{"formula": "orthorhombic C₄H₁₆Cl₆N₂Cr", "sg": "Pnnm", "xc": "ML-r2SCAN+rVV10", "average electron effective mass [mₑ]": 8.5}
{"formula": "monoclinic SrCd₂AsP", "sg": "C2/m", "xc": "ML-r2SCAN+rVV10", "average electron effective mass [mₑ]": 0.119}
{"formula": "Lu2P4O13", "sg": "P21/c", "xc": "ML-r2SCAN+U", "average electron effective mass [mₑ]": 0.51}
{"formula": "cubic lanthanum actinium aluminum oxide (LaAcAl₂O₆)", "sg": "Fm-3m", "xc": "ML-DFT-r2SCAN", "average electron effective mass [mₑ]": 0.64}